We used a machine-learned model to estimate what the named method would give for every value below; these are not calculations or measurements. Some random noise has been added.

The table lists the ML-r2SCAN interface segregation energy (referenced to the dopant inside the semiconductor, negative if the best interface site attracts it) for La3In on SiGe(110) with a substitutional Al atom at the interface (remark: an idealized interface) as -0.8 eV.
Modelling interstitial Cu at the boundary between Ge(110) and a film of LaSi (remark: an idealized interface) with ML-r2SCAN, one finds that the bulk-to-interface segregation energy is -1.95 eV.
The ML-r2SCAN value of the segregation energy (dopant energy at the best interface site minus that inside the semiconductor) for an interstitial Li atom located at the Si(001)/amorphous Si0.7Ge0.3O2 boundary (remark: an idealized interface; a learned potential made the glass) is -2.8 eV.
The short answer is that the ML-r2SCAN segregation energy (best interface site versus semiconductor bulk, negative values favour pile-up) for substitutional Zn where YGa2 (relaxed from COD 1523117) meets Si(111) (remark: an idealized interface) is -2.3 eV.
Note that the ML-r2SCAN interfacial segregation energy for the Hf_i defect at an interface site in the ScPt3/Si(111) stack (remark: an idealized interface) is -2.7 eV.
Method: ML-r2SCAN; property: energy of segregation (dopant at the optimal interface site minus dopant in the semiconductor); structure: one Zn atom in place of a host Si atom in the interfacial region of Cu (fcc)/Si(001) (remark: an idealized interface); value: -2.03 eV.
